Properties predicted by machine learning for materials that may not exist

ML-r²SCAN with hybrid band edges predicts that a ML WS$_2$ channel with an amorphous SmPrO$_3$ dielectric (remark: a learned potential made the glass; this method failed a lab check; 4f levels left out) has a band offset CBM(SmPrO$_3$) − CBM(WS$_2$) of 3.11 eV.
ML-hybrid DFT (HSE06) predicts that Cu1 Nd3 Se7 Sn1(11$\bar{2}$0) (space group P6$_3$) (from the bulk band edges) (remark: 4f levels left out) has a valence band maximum below the vacuum level of 4.83 eV.
ML-DFT (r2SCAN) gives Na14Tl7Cd3Br2Cl21 (space group P212121) a bulk modulus K of 22.2 GPa.
ML-RPBE predicts that Cu1 Mn3 N1(11$\bar{2}$2) (space group P$\bar{6}$m2) has a RPBE adsorption energy of N of -0.87 eV.